Approximate values from a learned model for materials that may not exist (not calculations)

At the ML-r2SCAN+rVV10 level, the (100) surface of CdMgI4 (space group I41cd) shows a surface energy γ of 0.2 J m⁻². According to ML-HSE, germanium-site aluminum (Al_Ge) in GeSi (space group F-43m) (remark: further charges may be stable) has a (0/-) acceptor level above the valence band of 0.0 eV. According to ML-r²SCAN, Au₁₆Pb₈IrAl₇Rb₃₂ (space group P-1) has a conduction-band effective mass of 0.8 m0. According to ML-r²SCAN, a (001) slab of PtRuLaSi₂ (space group I-4m2) has a WF of 2.1 eV.